Crystal	Space group	Method	Optical anisotropy Δn (589 nm)
Cs3KCu4Sb4	Pmma	ML-r²SCAN+rVV10 shifted to the HSE06 gap	1.08
Ca3In3Ga2SbS10	P2_12_12_1	ML-r²SCAN shifted to the HSE06 gap	0.209
K2SrBr4	Pbam	ML-r²SCAN+rVV10 shifted to the HSE06 gap	0.0097
C5H8Hf4O6	P-1	ML-r²SCAN+rVV10 shifted to the HSE06 gap	0.155
Cs3NaP2O7	C222_1	ML-r²SCAN shifted to the HSE06 gap	0.0086
BaSr3Sc4Cu4Te4Se8	P-1	an ML model of an independent-particle absorption spectrum (r²SCAN+rVV10, shifted to HSE06's gap)	0.33
RbK2NaCl4	P2/m	ML-r²SCAN+rVV10 shifted to the HSE06 gap	0.0032
SrAl2Ge2O8	P-3	ML-r²SCAN shifted to the HSE06 gap	0.0106
Sr5Te4S	I4/mmm	ML-r²SCAN shifted to the HSE06 gap+SOC	0.0075
CsKSrF4	P2_1	ML-r²SCAN shifted to the HSE06 gap+SOC	0.0055
Cs2VTe3	P-1	ML-r²SCAN+rVV10 shifted to the HSE06 gap	0.78
TiSn15S32	R-3m	ML-r²SCAN shifted to the HSE06 gap	0.115
Tm9Ge3Au3S14O7	P-1	ML-r²SCAN shifted to the HSE06 gap	0.121
SrLaMnSbO6	Pc	ML-r²SCAN+U shifted to the HSE06 gap	0.0166
Rb2HoErP8O24	C2/c	ML-r²SCAN shifted to the HSE06 gap	0.0182
KTlHCl6	C2	ML-r²SCAN+rVV10 shifted to the HSE06 gap	0.203
NaCa2Zn8F21	P-42_1m	ML-r²SCAN shifted to the HSE06 gap	0.0041
Sr5SiSb2	R32	ML-r²SCAN+rVV10 shifted to the HSE06 gap	0.43
C12H8CaN2O6	P2_1	ML-r²SCAN shifted to the HSE06 gap	0.34
YBi2CrO6	P1	ML-r²SCAN+U shifted to the HSE06 gap	0.070
Rb2Na4GdScCl12	C2	ML-r²SCAN shifted to the HSE06 gap+SOC	0.0051
Se2AtBr	C2/c	ML-r²SCAN+rVV10 shifted to the HSE06 gap	2.18
K10Na2Li3Bi5Cl30	P-3m1	ML-r²SCAN+rVV10 shifted to the HSE06 gap	0.0069
C10H5IF6O3S	P-1	ML-r²SCAN+rVV10 shifted to the HSE06 gap	0.33
La3YRh4Se12	P2_1/c	ML-r²SCAN+U shifted to the HSE06 gap	0.56
Sr2AgPuO6	C2/m	ML-r²SCAN shifted to the HSE06 gap	0.39
CsCd(SCN)3	P21/c	ML-r²SCAN shifted to the HSE06 gap	0.27
RbYGa2Cl6	R3	ML-r²SCAN+rVV10 shifted to the HSE06 gap	0.025
BaMgSnGeO6	P1	ML-r²SCAN shifted to the HSE06 gap	0.040
CaBaTi2O6	Pna2_1	ML-r²SCAN shifted to the HSE06 gap	0.038
In4Se3S	P63mc	ML-r²SCAN+rVV10 shifted to the HSE06 gap	0.098
Sr6Al5SiSb8AsSe	P3m1	ML-r²SCAN+rVV10 shifted to the HSE06 gap	0.32